Estimates, from a fitted model

Columns: ML-estimated relative permittivity; ML-estimated total thermal conductivity [W/(cm K)]; ML-estimated formation enthalpy [eV/atom]
Ba2Sr2P2O 31.7, 0.010, -1.7
Sr3CaTa2O9 25.8, 0.023, -3.3
Si4N2O5 5.5, 0.15, -2.5
MgHfNb2S8 (space group P2/c, no. 13) 28.1, 0.017, -1.3
NaTa0.36Nb0.64O3 67, 0.022, -2.8
Cd0.97Mn0.03O 18.6, 0.062, -1.3
MnPd3Se6O22 6.6, 0.034, -0.8
CuBi8Ru6O25 38.4, 0.022, -1.2